Estimates, from a fitted model

Columns: ML-estimated elastic constant C11 [GPa]; ML-estimated average atomic volume [Å³]
GeNi13 is 281, 11.01
Mo3Sb1.49Te5.51 is 108, 25.6
Ce0.62Pt1.38 is 214, 19.56
Si0.9Ge0.1B2Mo5 is 477, 12.48
Fe0.23Ni0.77 is 244, 11.14
Gd4Ga3As3O18 is 212, 12.43
Ca2BaF6 is 125, 15.40
MoNa2K2Cl8 is 24.9, 27.0
Ta0.62W0.38 is 350, 17.12
Co1.2Pt2.8 is 337, 13.97
Rh2CF2 is 129, 13.13
Mo0.75Ne0.25 is 380, 14.62
TaVP is 371, 14.05
Pd5O3 is 219, 12.43
PbK2Br6 (space group Fm-3m, cubic) is 20.1, 33.9
Ga13Mg is 84, 18.73
FeCu3AlGe3O12 is 224, 11.10
GeB2Mo5 is 460, 12.71
Rb3NaCr2O8 is 56, 17.32
ZrCl0.03Br3.2 is 29.3, 31.4
cubic perovskite CaTlF3 is 98, 17.39
EuTi0.81Nb0.19O3 is 299, 12.20
GaCe3 is 52, 28.4
YbP0.91As0.09O4 (space group I41/amd) is 281, 11.60
Ni2LuCO2 (space group I4/mmm, tetragonal) is 300, 11.05
ZrSi0.9Ru0.1O4 is 410, 10.92
TiReCl6 is 22.3, 25.5
Fe0.2Mn0.8 is 161, 12.32
GeO4V is 362, 9.99
GaNaSe2 is 58, 24.2
YbNi2B2Ru is 334, 11.49
Al5Hf2 is 232, 17.24